Approximate values from a learned model for possibly hypothetical materials (not first-principles results)

ML-r²SCAN gives ZnCuGe₂O₆ (C2/c) a predicted Eg (with SOC) of 1.1 eV.
ML-r2SCAN+rVV10 predicts that V₂AlC(0001) (P6₃/mmc) deposited on GaAs(100) (F4̄3m), coincidence cell 2 has an interface dipole of -0.6 eV.